# Estimates from a network trained on simulations

Crystal	Symmetry	Functional	Static dielectric constant ε_0
SrGa₂As₂O₇	R32, rhombohedral	ML-DFT (r2SCAN)	8.3
ZnNi₂TeO₆	R3, rhombohedral	ML-r2SCAN+U and HSE06	11.2
NaCaF₃	R3c, rhombohedral	ML-DFT (r2SCAN)	6.42
InMo₂O₇F	P2/c, monoclinic	ML-DFT (r2SCAN)	13.4
Ni₂GeO₄	Pnma, orthorhombic	ML-hybrid DFT (HSE06)	7.8
CaAl₂SiS₆	P1, triclinic	ML-DFT (r2SCAN)	9.7
CdBrF	P2₁/m, monoclinic	ML-DFT (r2SCAN)	7.7
K₂NiAs₂	Cmcm, orthorhombic	ML-r2SCAN and r2SCAN+rVV10	11.6